Approximate values: calculated results with some random noise added.

Approximate r2SCAN meta-GGA energy to transfer the dopant from the In$_{0.5}$Al$_{0.5}$P interior to the interface for Mn_Al, Mn_Ga or Mn_In at the In$_{0.5}$Al$_{0.5}$P/In$_{0.5}$Ga$_{0.5}$P(001) interface (1.55×10¹⁴/cm²): -0.18 eV.
We report the approximate r²SCAN+rVV10 with HSE06 band edges valence band lineup (Xe measured from Al$_{2}$O$_{3}$) for cubic Xe(110)/monoclinic Al$_{2}$O$_{3}$(100) as about -0.67 eV.
Approximate r²SCAN (Ansatz, on VASP's structure) puts the Φ$_{Bn}$ shift for the Al_Si defect coordinated to 1 Ti and 3 Si at site 3 in plane 1 of Si/a-Ti$_{0.33}$Si$_{0.67}$ junction sample 4 at about 0.22 eV.
According to approximate r²SCAN+rVV10 with HSE06 band edges, the conduction band lineup (ZrS$_{3}$ measured from WSe$_{2}$) for ZrS$_{3}$/WSe$_{2}$ bilayer equals about -0.7 eV.
Our approximate r2SCAN meta-GGA estimate of the relative energy of the most stable configuration found at 4.52 Å separation (q = -1, closest pair set to zero) for the Bi–Zn complex (Bi$_{\mathrm{Si}}$–Zn$_{\mathrm{Si}}$) in Si-I is 0.73 eV.
